YSc2AlRh2 (space group R3m), (0001) surface; ML-r2SCAN; work function 2.86 eV
trigonal ordered Ge0.75Si0.25O2 (space group P3221), Pt substituting for Ge (Pt(Ge)); ML-r²SCAN with HSE06 band edges (remark: further charges may be stable); acceptor ionization energy (0/-1) 4.04 eV
amorphous SiO2-TiO2 (48 mol% TiO2, balance SiO2); ML-r2SCAN (remark: a learned potential made the glass); total dielectric constant (electronic + ionic) 9.0
interface between Sc2Sb and O-terminated diamond(110); ML-r2SCAN; interfacial energy -4.80 J/m2
Pd2Ge on 3C-SiC(110); ML-r2SCAN; interfacial energy 2.13 J/m2
triclinic CoSb2Br12 (space group P-1); ML-r²SCAN+U+rVV10; electron band mass 1.15 m_0
AgMg(110) on top of Sc2Si2O7(110); ML-r²SCAN+rVV10 with HSE06 band edges; φBn 1.32 eV
hexagonal Zn (zinc metal) (space group P63/mmc), isolated Pt impurity; ML-r2SCAN; enthalpy of dissolution of the solute from its elemental form -0.97 eV
triclinic C20H14F4I2P4O2 (space group P-1); ML-r²SCAN+rVV10; hole effective mass 6.5 m_0
rhombohedral NiTa4S8 (space group R3m); ML-r2SCAN; modulus of rigidity 47.9 GPa
monoclinic LiInTe2 (lithium indium ditelluride) (space group C2/c), Li_In + In_Li antisite pair, charge: 0; ML-r²SCAN+rVV10; defect formation energy E_form of a closely spaced antisite pair 0.74 eV
tetragonal Ca2VO4 (space group I41/amd), Ca vacancy hopping, ion charge: 2, path: the easiest; ML-r²SCAN+U on a learned potential's paths; migration energy 0.87 eV